These calculated values have been blurred a little, so none is exact

With approximate HSE06, we obtain for Sn replacing a Si atom beside Ge at a Si site in α-quartz SiO2 (remark: the host may rearrange around Ge_Si–Sn_Si(-2); a lower state of Ge_Si–Sn_Si(-2) may be missing) a binding energy (positive if they attract) (Fermi level at the conduction band's bottom) of 0.69 eV.
Calculations on an interstitial H atom directly beside a single O vacancy in tetragonal SrTiO3 (space group I4/mcm) with approximate HSE06 (remark: sensitive to the host's soft mode; the perfect host can distort, which the reference lacks; the atom fills the vacancy) yield a binding energy of the neutral pair of 2.09 eV.
Calculations on interstitial C next to interstitial C in 4H-SiC with approximate HSE06 yield a fixed-charge binding energy (q = +1) of 4.68 eV.
With approximate HSE06, we obtain for the nearest-neighbour pair of the La-on-Zr substitution and Mg at a site normally held by Hf in HfZrO4 (space group Pc) (an ordered alloy) (remark: the host may rearrange around La_Zr–Mg_Hf(+2); the host may rearrange around La_Zr(+1); the host may rearrange around Mg_Hf(+1); a lower state of Mg_Hf(+1) may be missing) a pair binding energy at total charge +2 of 1.02 eV.
Calculations on a nearest-neighbor pair of magnesium on the aluminum site and a gallium atom occupying an aluminum site in α-Al2O3 with approximate HSE06 yield a binding energy associated with Ga_Al(0) + Mg_Al(-1) → Ga_Al–Mg_Al(-1) of -0.15 eV.
Calculations on Ca at a Hf site paired with a Zr atom occupying a Hf site in monoclinic HfO2 (space group P21/c) with approximate HSE06 (remark: the host may rearrange around Ca_Hf–Zr_Hf(0); the host may rearrange around Ca_Hf(0)) yield a binding energy (positive if they attract) (Ca_Hf(0) + Zr_Hf(0) → Ca_Hf–Zr_Hf(0)) of 0.06 eV.
Calculations on In occupying one Si site directly beside one H atom in an interstitial position in silicon with approximate HSE06 yield a binding energy (positive if they attract) (between neutral defects) of 1.35 eV.
With approximate HSE06, we obtain for Zn on the Ga sublattice as a nearest neighbour of a vacant Ga site in zinc-blende GaAs (remark: Zn_Ga–v_Ga can rearrange into a lower defect; v_Ga can rearrange into a lower defect) a binding energy (positive if they attract) (Fermi level at mid-gap) of -0.65 eV.
With approximate HSE06, we obtain for the nearest-neighbour configuration of a single La atom replacing Zr and substitutional Sr on the Zr site in monoclinic ZrO2 (space group P21/c) (remark: the host may rearrange around La_Zr–Sr_Zr(0); the host may rearrange around Sr_Zr(0)) a charge-neutral pair binding energy of 0.97 eV.
Calculations on O on S's site next to O on S's site in 2H-WS2 (space group P63/mmc) with approximate HSE06 yield a charge-neutral pair binding energy of -0.1 eV.
Calculations on the P_N-P_N complex in wurtzite GaN with approximate HSE06 yield a binding energy (positive if they attract) (P_N(0) + P_N(0) → P_N–P_N(0)) of -0.1 eV.
With approximate HSE06, we obtain for a vacancy of F next to interstitial H in fluorite CaF2 (remark: the atom fills the vacancy) a binding energy with pair and constituents neutral of 4.26 eV.